Q: What does ML-r²SCAN give for CuAlTeS [P-1]?
A: The ε(0) is 9.3.

Task: estimate the ML-HSE result for MgWO4 (magnesium tungsten oxide) [P2/c].
Answer: ε(0) 13.0

Q: What does ML-r2SCAN and r2SCAN+rVV10 give for H15C6Br2N12Cl3 [P1]?
A: The ε(0) is 5.04.

Task: estimate the ML-r2SCAN and HSE06 result for AmC3Na3O9 [P4/ncc].
Answer: ε(0) 7.4

Q: What does ML-r2SCAN and HSE06 give for BeMgMo2N4 [P3m1]?
A: The ε(0) is 18.6.

Q: What does ML-r2SCAN0 give for Ca3V2O8 (tricalcium divanadate) [P-6m2]?
A: The ε(0) is 11.2.

Q: What does ML-r2SCAN+U and HSE06 give for Ca2Cr6PtC6O24 [Pna21]?
A: The ε(0) is 9.0.

Q: What does ML-r2SCANh give for K2CdPuTeSeS2 [Cm]?
A: The ε(0) is 11.7.

Task: estimate the ML-r2SCAN+rVV10 and HSE06 result for Cl5OPbSe [C222].
Answer: ε(0) 13.6

Q: What does ML-r²SCAN give for As2Cs2O7Sr [C2/c]?
A: The ε(0) is 8.1.

Q: What does ML-r2SCAN and HSE06 give for NaSbO3 [P-1]?
A: The ε(0) is 7.9.

Q: What does ML-r2SCANh give for O4PoSn [Cmc21]?
A: The ε(0) is 24.2.